Neural-network predictions for known or invented materials (not simulated directly)

When TiTe2/monolayer arsenene is calculated with ML-r2SCAN+rVV10, the ideal work of separation (unrelaxed) is 0.25 J m⁻².